monoclinic O4Pr2SiTe; ML-HSE06 hybrid DFT (remark: 4f levels left out); predicted bandgap 2.79 eV
Fe3ZnSb8 [P2/m]; ML-r2SCAN meta-GGA; ħω_p 2.40 eV
monoclinic C8H8Cl2O6 [P2_1/c]; ML-HSE06 hybrid DFT; electronic dielectric constant 2.81
amorphous BTbO3/GaN gate stack; ML-r2SCAN with hybrid band edges (remark: a learned potential made the glass; this method failed a lab check; 4f levels left out); CBO (insulator relative to the semiconductor) 2.72 eV
BAs(001) with an Y5Sn3 overlayer; ML-r2SCAN meta-GGA; interfacial energy -0.30 J/m²
Y6GeAs2Se3 [C2/m]; ML-r2SCAN meta-GGA; G-modulus 52 GPa
rhombohedral BeHg6 [R-3], (10-14) face; ML-r2SCAN meta-GGA; surface formation energy 0.26 J/m²
In(101) on a V2O5(001) substrate; ML-r2SCAN+rVV10 (remark: this method failed a lab check); work of separation per unit area 1.17 J/m²
triclinic Mn7O24P6 [P-1]; ML-r2SCAN+U; electron effective mass m* 5.5 m_e
InAs0.3125P0.6875/In0.125Al0.875As0.3125Sb0.6875 heterojunction on a (001) InP substrate; ML-HSE06 + SOC (remark: this method failed a lab check); Ec(second layer) - Ec(first layer) 0.77 eV
tetragonal AgOs4Zr5 [P4/mmm], (100) face; an ML model of the study of adsorption in HSE06 (starting from r2SCAN's structures); adsorption energy E_ads of H at the HSE06 level -1.15 eV
orthorhombic AuBi3O7 [C222_1], lithium interstitial (Li_i); ML-r2SCAN with HSE06 band edges (remark: further charges may be stable); (0/1+) donor level above the valence band 0.79 eV
Sc8As3P3S [R-3m]; ML-r2SCAN+rVV10; ΔEf -1.60 eV per atom
triclinic Cl3H15N12 [P-1]; ML-r2SCAN+rVV10; effective mass of a hole (m*h) 5.6 m_e
a-Zr–Si–C–H (35 at.% Zr, 35 at.% Si, 17 at.% C and 13 at.% H, 2.811 g/cm3); ML-r2SCAN+rVV10 (remark: a learned potential made the glass); elastic modulus 184 GPa
a-GaKOx (Ga:K = 78:22); ML-r2SCAN meta-GGA (remark: a learned potential made the glass); static k value 9.6
orthorhombic AgS2Sc [Pnma]; ML-r2SCAN meta-GGA; G-modulus 26.1 GPa
trigonal GeN3O13Y3 [P3_221]; ML-r2SCAN meta-GGA (remark: without LO-TO splitting); maximum zone-center phonon frequency (no LO-TO splitting) 1358 cm⁻¹
tetragonal Ru4Ti3W [P4_2/mnm]; ML-r2SCAN meta-GGA; G-modulus 111 GPa
orthorhombic Er2HfO5 [Cmcm]; ML-PBE0; static εr 10.8
a-PbTeBaBiOx (Pb:Te:Ba:Bi = 48:24:15:13); ML-r2SCAN+rVV10 (remark: a learned potential made the glass); per-atom formation energy -1.47 eV per atom
a-Al–C (9 at.% Al and 91 at.% C, 3.203 g/cm3); ML-r2SCAN+rVV10 (remark: a learned potential made the glass); per-atom formation energy 0.57 eV per atom
Pt2Si3(0001)/Ca3SiO(001) Schottky contact; ML-r2SCAN+rVV10 with HSE06 band edges (remark: this method failed a lab check); Ec − EF at the interface 0.81 eV
Au(111) on top of CeO2(110); ML-r2SCAN+rVV10 with HSE06 band edges; Ec − EF at the interface 1.52 eV
Be13C5N2 [P-3m1]; ML-r2SCAN meta-GGA; ΔEf -0.47 eV per atom
triclinic H3O9P3Sb2 [P-1]; ML-r2SCAN meta-GGA; bulk modulus 16.2 GPa
triclinic ZnSi7H2O6·3H2O [P1]; ML-HSE06 hybrid DFT; electronic dielectric constant 2.61
a-SnZrZnOx (Sn:Zr:Zn = 48:29:23); ML-r2SCAN+rVV10 (remark: a learned potential made the glass); per-atom formation energy -2.31 eV per atom
a-WBOx (W:B = 54:46); ML-r2SCAN with HSE06's shift (remark: a learned potential made the glass; this method failed a lab check); predicted optical gap E_opt from Tauc extrapolation 4.19 eV
hexagonal BaSi2 [P6_222]; ML-r2SCAN meta-GGA (remark: without LO-TO splitting); maximum zone-center phonon frequency (no LO-TO splitting) 432 cm⁻¹
VIr on CdSe(000-1); ML-r2SCAN meta-GGA; interfacial energy 1.12 J/m²
monoclinic AcAg2O4 [C2/c]; ML-r2SCAN meta-GGA; static εr 14.9